# Neural-network predictions for materials that may not exist

Q: What does ML-r2SCAN+rVV10 give for C$_{38}$H$_{32}$Cu$_{2}$ (C2, #5)?
A: The predicted energy gap is 1.98 eV.

Task: estimate the ML-r2SCAN with hybrid band edges result for an Y$_{2}$Sm$_{2}$O$_{7}$ gate dielectric on 1L MoSe$_{2}$ (remark: a learned potential made the glass; this method failed a lab check; 4f levels left out).
Answer: CBO (Y$_{2}$Sm$_{2}$O$_{7}$ relative to MoSe$_{2}$) 2.94 eV